Approximate values from a learned model

ML-r2SCAN+rVV10 with HSE06 band edges run on Bi₂Te₂S (0001) (R3̄m) on a PbS (110) (Fm3̄m) substrate finished: band offset VBM(Bi₂Te₂S) − VBM(PbS) = -0.8 eV
ML-r2SCAN+rVV10 run on LiTaO₃ (112̄0) with an Al₃Sc (111) overlayer (remark: this method failed a lab check) finished: ideal work of separation = 1.5 J m⁻²
ML-r2SCAN meta-GGA run on InNi₂C₂ in #127, (001)-oriented surface finished: workfunction = 4.1 eV
ML-r2SCAN+rVV10 run on Zr₃VS₈ in #166 finished: predicted VBM–CBM gap = 0.0 eV